# Approximate values from a learned model for materials that may not exist (not first-principles results)

When UTaC2 (Pnma) is calculated with ML-r2SCAN, the E$_f$ is -0.6 eV/atom.
When La$_2$NiIr$_3$ (R$\bar{3}$m) is calculated with ML-r2SCAN, the E$_f$ is -0.7 eV/atom.